Estimates, from a fitted model

Columns: ML-estimated elastic constant C44 [gigapascals]; ML-estimated bulk modulus K [GPa]; ML-estimated formation enthalpy [eV/atom]; ML-estimated Debye temperature [K]
cesium lithium chromium oxide (Cs₃LiCr₂O₈) (P3̄m1): 11 26.1 -2.1 226
InSi2: 27 71 0.09 296
O7Pr2Ti2: 75 169 -3.6 500
Si₂LaNb₂N: 90 148 -1.0 414
intermetallic Al₀.₈Co₆.₃₂W₀.₇₄₈Pt₀.₁₃₂: 150 205 -0.11 441
Li0.9K0.1I: 11 18.2 -1.4 184
iron nitride (FeN₃): 32 65 0.48 447
neodymium nickel copper sulfide (Nd₂Ni₀.₈₅Cu₀.₁₅S₄.₁₅): 39 78 -1.8 299
TiAlNiRuO₆: 90 196 -2.3 575
intermetallic Ta₀.₉W₀.₁: 80 207 -0.03 267
SrHF₃: 22 45.3 -3.2 333
intermetallic Gd₀.₀₁₇₆Lu₀.₈₆₂₄Al₀.₈Co₆.₃₂: 74 150 -0.21 351
intermetallic Eu₂Fe₁₇: 73 113 0.01 355
cadmium germanide (Cd₂Ge): 26 59 0.01 231
TeO: 27 33.5 -0.8 221
B₂SbMo₅: 130 245 -0.26 417
Ti0.05Zr0.95N0.94: 150 235 -1.9 576
strontium thallium iodide (SrTlI₃): 7.1 15.8 -1.4 110
gold germanide (Au₀.₉₈Ge₀.₀₂): 35 169 0.02 155
AlMnPd2: 80 141 -0.67 275
intermetallic Y₃Hf: 28 49.0 -0.07 226
Sr₄Ge₆Pb₆Cl₂O₂₁: 27 61 -2.0 274
intermetallic ScFe₃: 75 127 -0.18 429
HoNi₂Te₂N: 31 70 -0.74 231